MgAl3Cr3TeS9 (No. 36) by ML-r2SCAN+rVV10 → predicted logarithmic volume derivative of the minimum direct bandgap -0.33 eV
thallium copper oxide (Tl4Cu6O5) (No. 159) by ML-r2SCAN+U → predicted logarithmic volume derivative of the minimum direct bandgap 0.45 eV
Cs2(NO3)Br (No. 44) by ML-r2SCAN → predicted logarithmic volume derivative of the minimum direct bandgap 0.02 eV
lithium palladium oxide (Li2PdO3) (No. 59) by ML-r2SCAN+U → predicted logarithmic volume derivative of the minimum direct bandgap -0.87 eV